# Values estimated by a neural network for materials that may not exist (not simulated directly)

Within ML-HSE06, tetragonal La₃GdVP₃Se₁₂O₄ in P4mm, #99 is found to have a predicted band gap of 1.54 eV. Within ML-HSE06, tetragonal AgZnPSe₄ in I4̄, #82 is found to have a predicted band gap of 2.48 eV. hexagonal BeAlAsTe in P6₃mc, #186 was studied in ML-DD-RSH-CAM with spin-orbit coupling, where its predicted band gap equals 2.35 eV. Within ML-HSE06, Hf8Co3SnO20 in P31m is found to have a predicted band gap of 2.40 eV. rhombohedral HoSbTe₃ in R3m, #160 was studied in ML-HSE06 (remark: 4f levels left out), where its predicted band gap equals 1.08 eV. triclinic VMoO₅(OH) in P1̄, #2 was studied in ML-HSE06, where its predicted band gap equals 3.58 eV. monoclinic ordered AuSn₀.₇₅Si₀.₂₅ in Pm, #6 was studied in ML-HSE06, where its predicted band gap equals 0.00 eV. trigonal BaTlF₅ in P3m1, #156 was studied in ML-HSE06, where its predicted band gap equals 4.53 eV.